Surrogate-model predictions

estimated HSE06 gives a nearest-neighbor pair of a Cl_i interstitial and substitutional La on the Mo sublattice in bulk 2H-MoS2 (remark: shallow levels aren't counted) a (+1/0) level measured from the valence band maximum of 0.03 eV.
estimated HSE06 predicts that one Lu atom in place of a host B atom paired with interstitial O at nearest-neighbour distance in bulk hexagonal BN (remark: shallow levels aren't counted) has a +2/+1 ionization level above the VBM of 0.24 eV.
estimated HSE06 gives the As-on-F substitution immediately neighbouring Mo on the Ca sublattice in fluorite CaF2 a binding energy (positive if they attract) (As_F(-1) + Mo_Ca(+1) → As_F–Mo_Ca(0)) of 3.06 eV.
ML-predicted HSE06 gives Na on Hf's site next to S on O's site in HfZrO4 [Pc] (an ordered alloy) an equilibrium binding energy at mid-gap of 0.64 eV.
ML-estimated HSE06 predicts that the +3 state of Ni in interstitial configuration in TiO2 [P42/mnm] (rutile) has a migration enthalpy of 0.75 eV.
ML-HSE06 predicts that the Sr-on-Hf substitution and interstitial Co on neighbouring sites in polar orthorhombic HfO2 has an association energy for Sr_Hf(-2) + Co_i(0) → Sr_Hf–Co_i(-2) of 0.44 eV.
ML-predicted HSE06 predicts that Zr substituting for Zn immediately neighbouring the Si_O substitutional defect in crystalline InGaZnO4, with Ga and Zn ordered in rows has an energy lowering upon pairing, Si_O(0) + Zr_Zn(+2) → Si_O–Zr_Zn(+2) of 0.35 eV.
estimated HSE06 gives interstitial sodium next to an oxygen interstitial in monoclinic ZrO2 (remark: shallow levels aren't counted) a +2/+1 charge-state transition energy above the VBM of 0.72 eV.
ML-estimated HSE06 gives substitutional B on the Hf site and Be at an interstitial site on neighbouring sites in hafnon (HfSiO4) a Fermi-level-dependent binding energy at the valence band's top of 1.08 eV.
ML-predicted HSE06 gives Ta at a Cu site paired with Zr replacing a Cu atom in cuprite (Cu2O) (remark: shallow levels aren't counted) a position of the +3/+2 level above the VBM of 0.52 eV.
surrogate HSE06 predicts that a nearest-neighbor pair of interstitial Cu and Na replacing an In atom in ZB InP has an energy gain upon Na_In(-2) + Cu_i(+1) → Na_In–Cu_i(-1) of 0.97 eV.
estimated HSE06 predicts that the F_O-Ga_i complex in monoclinic Ga2O3 has a binding energy when E_F lies at the conduction band's bottom of 0.32 eV.
estimated HSE06 predicts that tin at a silicon site next to an extra, interstitial nitrogen atom in α-quartz SiO2 [P3221] (remark: shallow levels aren't counted) has a ε(+1/0) referenced to the valence band edge of 2.58 eV.
estimated HSE06 predicts that Se_int in charge state +2 in CdTe [F-43m] (zinc-blende) has a migration barrier of 0.75 eV.
ML-HSE06 gives Ca on Mg's site next to P on Mg's site in MgO [Fm-3m] a E_B (neutral) of 0.34 eV.
ML-estimated HSE06 gives Ga occupying one Al site and interstitial Be side by side in wurtzite AlN (remark: shallow levels aren't counted) a transition level above valence band (+2/0) of 3.79 eV.
ML-predicted HSE06 gives a single Pt atom replacing Si adjacent to Zr substituting for Si in SiGe, ordered as zinc blende (the real alloy is random) a pair binding energy for a Fermi level at mid-gap of 0.16 eV.
ML-estimated r2SCAN predicts that Fe migration by the interstitial mechanism in ZrSiO4 [I41/amd] (zircon-type, charge +2) has an activation energy for migration of 0.5 eV.
ML-estimated HSE06 predicts that the nearest-neighbour configuration of Na at an interstitial site and the Fe_i defect in diamond (remark: shallow levels aren't counted) has a charge transition level (0/-1) below the conduction band minimum of 0.31 eV.
surrogate HSE06 gives Te on the N site next to a vacancy on the Si site in Si2N2O [Cmc21] (remark: shallow levels aren't counted) a transition level above valence band (-1/-2) of 4.21 eV.
surrogate r2SCAN predicts that migration of interstitial Ca in SiC [P63mc] (4H, charge +2) has a rate-limiting migration barrier of 2.22 eV.
estimated HSE06 gives the nearest-neighbour pair of Ge occupying one Al site and Na occupying one Al site in theta-Al2O3 a Fermi-level-dependent binding energy at mid-gap of 1.16 eV.
ML-predicted hybrid DFT (HSE06) predicts that Co at an interstitial site paired with vanadium at an interstitial site in diamond cubic silicon [Fd-3m] (remark: shallow levels aren't counted) has a (+/0) donor level above the valence band of 0.75 eV.
estimated HSE06 gives vacancy-mediated barium diffusion in GaN [P63mc] (wurtzite, on Ga's site, paired with a vacancy of Ga, charge -4) a diffusion barrier of 2.71 eV.
estimated r2SCAN gives interstitial W carrying total charge +6 in LaAlO3 (rhombohedral) a migration enthalpy of 3.77 eV.
ML-predicted HSE06 gives a complex of a Ge_La substitution and a Se_O substitution in hexagonal La2O3 [P-3m1] (remark: shallow levels aren't counted) a transition level above valence band (+1/-1) of 3.51 eV.
surrogate HSE06 predicts that the Ta-on-Zn substitution as a nearest neighbour of an extra Zn atom between lattice sites in wurtzite ZnO has a E_B (neutral) of 0.11 eV.
estimated r2SCAN predicts that the +1 state of mobile interstitial Cr in rhombohedral YOF has a long-range migration barrier of 2.08 eV.
surrogate HSE06 gives a Co_i interstitial next to an extra, interstitial copper atom in cubic CeO2 a binding energy (positive if they attract) (Co_i(0) + Cu_i(+1) → Co_i–Cu_i(+1)) of 0.56 eV.
estimated HSE06 gives a Ga vacancy paired with a K atom at an interstitial site in zinc-blende GaAs a binding energy of the 0 complex of 0.76 eV.
ML-predicted HSE06 predicts that C on Se's site next to S on Se's site in sphalerite ZnSe has a fixed-charge binding energy (q = -1) of 0.17 eV.
ML-HSE06 gives a complex of substitutional F on the O sublattice and Se in place of one O atom in cubic Y2O3 [Ia-3] (remark: shallow levels aren't counted) a transition level above valence band (+5/+4) of 0.16 eV.